Estimated by a model fitted to DFT

Task: estimate the ML-DFT-HSE06 result for a Ge–Se defect pair (Ge_Ga–Se_O) in monoclinic gallia.
Answer: pairing energy (positive if bound) for Fermi level at the host's own trapped hole's level -1.54 eV

Q: What does ML-predicted DFT-HSE06 give for a C–N defect pair (C_La–N_i) in hexagonal lanthanum(III) oxide (P-3m1, #164)?
A: The pairing energy (positive if bound) for C_La^• + N_i^••• ⇌ (C_La–N_i)^•••• is 1.97 eV.

Q: What does ML-predicted DFT-HSE06 give for Ca on W's site next to Ta on W's site in 2H-WSe2 (P63/mmc) (remark: shallow levels aren't counted)?
A: The (−1/−2) level's depth below the conduction band minimum is 0.58 eV.

Task: estimate the ML-estimated DFT-HSE06 result for a N–Mn defect pair (N_Ge–Mn_i) in zinc-blende Si0.5Ge0.5 (F-43m, #216) (an ordered alloy).
Answer: pairing energy (positive if bound) for neutral defects 1.89 eV

Task: estimate the ML-predicted DFT-HSE06 result for a W–Li defect pair (W_Hf–Li_i) in monoclinic hafnium dioxide (P2_1/c, #14) (remark: shallow levels aren't counted).
Answer: (+2/+1) level relative to the valence band maximum 3.27 eV

Task: estimate the ML-predicted DFT-HSE06 result for a Ca–Sc defect pair (Ca_La–Sc_Al) in rhombohedral lanthanum aluminum oxide (R-3c, #167).
Answer: pairing energy (positive if bound) for neutral defects 0.21 eV

Q: What does estimated DFT-HSE06 give for an Al–Be defect pair (Al_Si–Be_i) in 4H-carborundum?
A: The pairing energy (positive if bound) for Al_Si′ + Be_i^•• ⇌ (Al_Si–Be_i)^• is 1.57 eV.

Q: What does ML-estimated DFT-r2SCAN give for diffusion of C-site Mn via C vacancies in diamond-cubic carbon (Fd-3m, #227) (doubly negative)?
A: The migration barrier is 7.1 eV.

Task: estimate the ML-DFT-HSE06 result for N on O's site next to interstitial F in cubic Y2O3 (Ia-3) (remark: shallow levels aren't counted).
Answer: (+3/+2) level relative to the valence band maximum 1.47 eV

Task: estimate the ML-predicted DFT-HSE06 result for Ti hopping between interstitial positions in zircon-type hafnium orthosilicate (I4_1/amd, #141) (triply positive).
Answer: migration barrier 0.66 eV

Task: estimate the ML-estimated DFT-HSE06 result for a Li–O defect pair (Li_i–O_i) in 2H-tungsten disulphide (P6_3/mmc, #194).
Answer: pairing energy (positive if bound) for Li_i^• + O_i^× ⇌ (Li_i–O_i)^• 0.34 eV

Task: estimate the ML-DFT-HSE06 result for Ag on Si's site next to Al on Si's site in diamond cubic Si (Fd-3m).
Answer: pairing energy (positive if bound) for Fermi energy at the conduction band edge 0.37 eV

Q: What does estimated DFT-HSE06 give for a Sc–Li defect pair (Sc_Ge–Li_i) in alpha-quartz germanium oxide (P3_121, #152)?
A: The pairing energy (positive if bound) for Fermi energy at mid-gap is 1.12 eV.

Q: What does estimated DFT-HSE06 give for a La–Ti defect pair (La_Cu–Ti_Cu) in cuprite dicopper oxide (remark: shallow levels aren't counted)?
A: The (+2/+1) level relative to the valence band maximum is 0.99 eV.

Q: What does ML-DFT-HSE06 give for a N–Nb defect pair (N_O–Nb_Al) in theta-aluminium oxide?
A: The pairing energy (positive if bound) for Fermi energy at the valence band edge is -1.99 eV.

Q: What does ML-predicted DFT-HSE06 give for a N–Se defect pair (N_O–Se_O) in baddeleyite (zirconium oxide) (remark: shallow levels aren't counted)?
A: The (+5/+4) level relative to the valence band maximum is 1.26 eV.

Task: estimate the ML-predicted DFT-HSE06 result for a Ca–Zr defect pair (Ca_Si–Zr_Si) in alpha-quartz silicon dioxide (P3_221, #154) (remark: shallow levels aren't counted).
Answer: (0/−1) level relative to the valence band maximum 3.08 eV

Q: What does ML-DFT-HSE06 give for a Ba–vacancy defect pair (Ba_In–V_In) in InGaZnO4 (indium gallium zinc oxide) (P2/m, #10) (an ordered alloy) (remark: shallow levels aren't counted)?
A: The (−3/−4) level relative to the valence band maximum is 2.22 eV.

Q: What does ML-DFT-HSE06 give for a W–N defect pair (W_Ga–N_i) in wurtzite gallium(III) nitride?
A: The pairing energy (positive if bound) for W_Ga^• + N_i′ ⇌ (W_Ga–N_i)^× is 2.15 eV.

Q: What does ML-DFT-HSE06 give for a Ga–La defect pair (Ga_P–La_In) in zinc-blende indium(III) phosphide (remark: shallow levels aren't counted)?
A: The (0/−1) level relative to the valence band maximum is 0.88 eV.

Q: What does surrogate DFT-r2SCAN give for Te hopping between interstitial positions in rock-salt magnesia (Fm-3m, #225) (net charge 0)?
A: The migration barrier is 0.98 eV.

Q: What does ML-predicted DFT-r2SCAN give for C hopping between interstitial positions in β-trisilicon tetranitride (P6_3/m, #176) (doubly negative)?
A: The migration barrier is 1.05 eV.

Task: estimate the estimated DFT-HSE06 result for a Se–Si defect pair (Se_O–Si_Sc) in cubic scandium(III) oxide (remark: shallow levels aren't counted).
Answer: (+3/+1) level relative to the valence band maximum 1.45 eV

Q: What does ML-DFT-HSE06 give for a Lu–S defect pair (Lu_Sn–S_O) in alpha-stannous oxide?
A: The pairing energy (positive if bound) for Fermi energy at mid-gap is -0.06 eV.

Q: What does ML-predicted DFT-HSE06 give for a N–Sc defect pair (N_O–Sc_Ce) in ceria (cerium(IV) oxide) (Fm-3m, #225)?
A: The pairing energy (positive if bound) for N_O^••••• + Sc_Ce^• ⇌ (N_O–Sc_Ce)^•••••• is 1.73 eV.

Q: What does ML-DFT-HSE06 give for interstitial Fe next to interstitial Li in bixbyite In2O3 (Ia-3)?
A: The pairing energy (positive if bound) for neutral defects is 0.15 eV.

Q: What does estimated DFT-HSE06 give for a Si–Y defect pair (Si_O–Y_Ti) in anatase (titania) (remark: shallow levels aren't counted)?
A: The (+3/+1) level relative to the valence band maximum is 3.02 eV.

Q: What does surrogate DFT-HSE06 give for an As–Mg defect pair (As_P–Mg_Ga) in zinc-blende gallium(III) phosphide (F-43m, #216)?
A: The pairing energy (positive if bound) for Fermi energy at mid-gap is 0 eV.

Q: What does estimated DFT-HSE06 give for a C–Sn defect pair (C_N–Sn_Si) in sinoite (disilicon dinitride oxide) (remark: shallow levels aren't counted)?
A: The (−1/−3) level relative to the valence band maximum is 5.71 eV.

Task: estimate the ML-estimated DFT-HSE06 result for a Ti–Ga defect pair (Ti_Ga–Ga_i) in ZB gallium(III) arsenide (remark: shallow levels aren't counted).
Answer: (+1/0) level relative to the valence band maximum 1.22 eV

Q: What does estimated DFT-HSE06 give for Al on Ti's site next to As on O's site in tetragonal SrTiO3 (I4/mcm)?
A: The pairing energy (positive if bound) for Al_Ti′ + As_O^••• ⇌ (Al_Ti–As_O)^•• is 0.87 eV.

Q: What does estimated DFT-HSE06 give for a Be–S defect pair (Be_Zn–S_O) in wurtzite zinc(II) oxide (P6_3mc, #186)?
A: The pairing energy (positive if bound) for Fermi energy at mid-gap is 0.25 eV.